Calculated results with some random noise added

approximate HSE gives boron substituting for gallium complexed with cadmium substituting for gallium (BGa–CdGa) in wurtzite GaN a pair binding energy ((B_Ga–Cd_Ga) (q = -1) from B_Ga (q = 0) + Cd_Ga (q = -1), isolated defects minus complex) of 0.53 eV.
approximate HSE predicts that chlorine substituting for oxygen complexed with germanium substituting for zirconium (ClO–GeZr) in monoclinic ZrO2 (remark: Cl_O–Ge_Zr(+5) may not be converged; the host may rearrange around Cl_O–Ge_Zr(+5)) has a (5+/+) level relative to the valence band maximum of 0.54 eV.
approximate HSE gives Al on Hf's site next to Ta on Hf's site in monoclinic HfO2 in P21/c a pair binding energy ((Al_Hf–Ta_Hf) (q = 0) from Al_Hf (q = -1) + Ta_Hf (q = +1), isolated defects minus complex) of 0.7 eV.
approximate HSE gives carbon substituting for silicon complexed with zirconium substituting for silicon (CSi–ZrSi) in quartz (SiO2) in P3_221, no. 154 a pair binding energy ((C_Si–Zr_Si) (q = -1) from C_Si (q = 0) + Zr_Si (q = -1), isolated defects minus complex) of 1.54 eV.
approximate r²SCAN gives gold interstitial migration in rutile GeO2 in P4_2/mnm, no. 136 (3+ charge state) a migration energy (Em) parallel to [0 0 1] of 0.7 eV.
approximate HSE predicts that a vacancy on the aluminum sublattice complexed with a vacancy on the oxygen sublattice (VAl–VO) in θ-Al2O3 has a pair binding energy ((V_Al–V_O) (q = +2) from V_Al (q = 0) + V_O (q = +2), isolated defects minus complex) of 1.41 eV.
approximate HSE gives substitutional boron complexed with oxygen in an interstitial position (B_Ge–O_i) in diamond-cubic Ge in Fd-3m, no. 227 a pair binding energy (neutral defects, isolated defects minus complex) of 0.73 eV.
approximate HSE predicts that a gallium-on-arsenic antisite complexed with indium substituting for gallium (GaAs–InGa) in zinc-blende GaAs in F-43m, no. 216 has a (0/−) level's depth below the conduction band minimum of 0.68 eV.
approximate HSE gives chlorine substituting for oxygen complexed with chlorine substituting for oxygen (ClO–ClO) in zincite (ZnO) a pair binding energy ((Cl_O–Cl_O) (q = +2) from Cl_O (q = +1) + Cl_O (q = +1), isolated defects minus complex) of -0.54 eV.
approximate HSE gives F on O's site next to Zr on Y's site in cubic Y2O3 in Ia-3 a pair binding energy ((F_O–Zr_Y) (q = +1) from F_O (q = 0) + Zr_Y (q = +1), isolated defects minus complex) of 0.31 eV.
approximate HSE gives a vacancy on the oxygen sublattice complexed with a vacancy on the tin sublattice (VO–VSn) in rutile SnO2 in P4_2/mnm, no. 136 (remark: v_O–v_Sn(+2) can rearrange into a lower defect; the host may rearrange around v_O–v_Sn(+2); a lower state of v_O–v_Sn(+2) may be missing; v_O–v_Sn can rearrange into a lower defect; v_Sn(0) can rearrange into a lower defect; the host may rearrange around v_Sn(0); v_Sn can rearrange into a lower defect) a pair binding energy ((V_O–V_Sn) (q = +2) from V_O (q = +2) + V_Sn (q = 0), isolated defects minus complex) of 2.12 eV.
approximate HSE gives rhenium substituting for molybdenum (ReMo) in molybdenite (MoS2) in P6_3/mmc, no. 194 (remark: the donor level of Re_Mo is probably too deep; at or just beyond a band edge in HSE06) a (0/−) level relative to the valence band maximum of 1.83 eV.
approximate HSE predicts that S on Si's site next to Sn on Si's site in diamond cubic Si in Fd-3m has a pair binding energy (neutral defects, isolated defects minus complex) of 0.08 eV.
approximate HSE gives calcium substituting for gallium complexed with magnesium substituting for gallium (CaGa–MgGa) in β-Ga2O3 a (−/2−) level relative to the valence band maximum of 0.95 eV.
approximate r²SCAN gives tin interstitial migration in zinc-blende GaP in F-43m, no. 216 (2+ charge state) a ΔEm for 3D migration of 1.6 eV.
approximate HSE predicts that oxygen substituting for phosphorus complexed with tin substituting for indium (OP–SnIn) in zinc-blende InP in F-43m, no. 216 has a pair binding energy ((O_P–Sn_In) (q = 0) from O_P (q = 0) + Sn_In (q = +1) + e⁻, isolated defects minus complex) of 1.46 eV.
approximate r²SCAN gives Sb migration by the vacancy mechanism in SiC in F-43m (3C, on Si's site, paired with a vacancy of Si, charge 0, unpaired electrons: 1) a ΔEm for 3D migration of 3.93 eV.
approximate HSE predicts that Sb vacancy in zinc-blende GaSb in F-43m (remark: v_Sb(-1) can rearrange into a lower defect; v_Sb can rearrange into a lower defect) has a (+/−) level relative to the valence band maximum of 0.26 eV.
approximate HSE gives N on Se's site next to a vacancy of W in 2H-WSe2 in P63/mmc a (2−/3−) level relative to the valence band maximum of 1.27 eV.
approximate HSE predicts that beryllium substituting for aluminum complexed with gallium substituting for aluminum (BeAl–GaAl) in wurtzite AlN in P6_3mc, no. 186 has a pair binding energy ((Be_Al–Ga_Al) (q = 0) from Be_Al (q = 0) + Ga_Al (q = 0), isolated defects minus complex) of 0.07 eV.
approximate HSE gives boron substituting for silicon complexed with boron substituting for silicon (BSi–BSi) in sinoite (Si2N2O) a (−/2−) level relative to the valence band maximum of 2.37 eV.
approximate r²SCAN gives Fe migration by the interstitial mechanism in BN in P63/mmc (hexagonal, charge 0, unpaired electrons: 2) an E_mig within the (0 0 1) plane of 0.86 eV.
approximate HSE predicts that carbon substituting for silicon complexed with oxygen in an interstitial position (C_Si–O_i) in beta-Si3N4 (remark: C_Si–O_i(0) can rearrange into a lower defect; C_Si–O_i can rearrange into a lower defect) has a (0/2−) level's depth below the conduction band minimum of 3.22 eV.
approximate HSE predicts that migration of the S_As–V_As pair in ordered zinc-blende In0.5Ga0.5As in P-4m2, no. 115 (2+ charge state) (remark: The search reached its limit of time before it had tried every likely hop, so a lower path is likelier than usual; The guest and the vacancy have formal charges of one sign, so they may repel, and be kept together only by the definition) has a migration energy (Em) parallel to [0 1 0] of 1.95 eV.
approximate HSE gives aluminum substituting for silicon complexed with fluorine substituting for oxygen (AlSi–FO) in Hf1 O4 Si1 in I4_1/amd, no. 141 a pair binding energy ((Al_Si–F_O) (q = 0) from Al_Si (q = -1) + F_O (q = +1), isolated defects minus complex) of 0.95 eV.
approximate r²SCAN gives migration of the Ti_Co–V_Co pair in hcp Co in P6_3/mmc, no. 194 a ΔEm for 3D migration of 1.15 eV.
approximate HSE gives tin substituting for gallium complexed with a vacancy on the gallium sublattice (SnGa–VGa) in Ga1 In1 O4 Zn1 in P2/m, no. 10 (atomically ordered alloy) (remark: the host may rearrange around Sn_Ga–v_Ga(+1); the host may rearrange around v_Ga(0); v_Ga can rearrange into a lower defect) a pair binding energy ((Sn_Ga–V_Ga) (q = +1) from Sn_Ga (q = +1) + V_Ga (q = 0), isolated defects minus complex) of 0.01 eV.
approximate HSE gives gallium substituting for indium complexed with interstitial oxygen (Ga_In–O_i) in c-In2O3 a (2+/+) level relative to the valence band maximum of 0.66 eV.
approximate HSE gives Al on Hf's site next to F on O's site in HfZrO4 in Pc (an ordered alloy) a pair binding energy ((Al_Hf–F_O) (q = 0) from Al_Hf (q = -1) + F_O (q = +1), isolated defects minus complex) of 1.05 eV.
approximate HSE gives hafnium substituting for aluminum complexed with strontium substituting for lanthanum (HfAl–SrLa) in rhombohedral LaAlO3 in R-3c, no. 167 a pair binding energy ((Hf_Al–Sr_La) (q = +1) from Hf_Al (q = +1) + Sr_La (q = 0), isolated defects minus complex) of 0.17 eV.
approximate r²SCAN gives tungsten interstitial migration in garnet Y3Al5O12 in Ia-3d, no. 230 (2+ charge state, unpaired electrons: 2) a ΔEm for 3D migration of 1.02 eV.
approximate HSE predicts that nitrogen substituting for selenium complexed with nitrogen substituting for selenium (NSe–NSe) in zinc-blende ZnSe in F-43m, no. 216 (remark: the host may rearrange around N_Se–N_Se(+2)) has a pair binding energy ((N_Se–N_Se) (q = +2) from N_Se (q = -1) + N_Se (q = -1) + 4 h⁺, isolated defects minus complex) of 3.42 eV.